Surrogate-model predictions

corundum (Al2O3), Ag atom occupying an Al site paired with interstitial N by estimated HSE06 (remark: shallow levels aren't counted) => distance of the +1/0 level below the conduction band 6.55 eV
4H-SiC, substitutional B on the Si sublattice next to Ca substituting for Si by ML-estimated HSE06 (remark: shallow levels aren't counted) => +1/0 transition level relative to the CBM (downward) 2.82 eV
beta-Ga2O3, C_O-N_O pair by ML-HSE06 (remark: shallow levels aren't counted) => distance of the +5/+4 level below the conduction band 3.53 eV